Estimates for ideal, clean interfaces

[ML-predicted r2SCAN+rVV10] tetragonal MgF2(100) grown on orthorhombic AlTaO4(010): work of separation = 1.05 J/m²
[ML-predicted r2SCAN+rVV10] TiN(001) on SnO2(100) (rutile structure) (remark: this method failed a lab check: a work of adhesion's change between two substrates): work of separation = 1.76 J/m²